Surrogate-model predictions for known or invented materials (not first-principles results).

Q: What does ML-r²SCAN shifted to the HSE06 gap give for LaHoNiSbS5 (Im-3)?
A: The direct-transition absorption coefficient α(589 nm) is 18.5 per μm.

Task: estimate the ML-r²SCAN and r²SCAN+rVV10 result for ScTlTe2S6 (P-31c).
Answer: ionic part of the relative permittivity 21.5

Q: What does ML-r²SCAN+U give for Ni3Mg(PO4)4 (Pm)?
A: The P-wave velocity V_P is 5.96 km/s.

Q: What does ML-r2SCAN give for La4Y5Zr2CuAg6 (I4/mmm)?
A: The 700–1350 nm absorption cross section per volume of a sphere in water in the small-particle limit is 5.65 μm²/μm³.